A fitted model's guesses for real and hypothetical materials.

Within ML-DFT-r2SCAN, Sc6BBi2 (P-62m) is found to have a minimum unscreened ħω_p over polarizations of 1.5 eV.
Within ML-DFT-r2SCAN, Ra9Rb6As5O20 (C2/m) is found to have a minimum unscreened ħω_p over polarizations of 0.1 eV.
InZn2Dy (Pmma) was studied in ML-DFT-r2SCAN, where its minimum unscreened ħω_p over polarizations equals 3.2 eV.
Within ML-DFT-r2SCAN, Mg4Ni2LaCa (Amm2) is found to have a minimum unscreened ħω_p over polarizations of 2.6 eV.
Within ML-DFT-r2SCAN, Ga2Cu3In (Pmc2_1) is found to have a minimum unscreened ħω_p over polarizations of 5.7 eV.
Within ML-DFT-r2SCAN, PtCoFe2 (P4mm) is found to have a minimum unscreened ħω_p over polarizations of 5.2 eV.
La10Ga2Te7S (Immm) was studied in ML-r²SCAN+rVV10, where its minimum unscreened ħω_p over polarizations equals 2.4 eV.
Within ML-DFT-r2SCAN, CoVMn2 (P4/mmm) is found to have a minimum unscreened ħω_p over polarizations of 3.1 eV.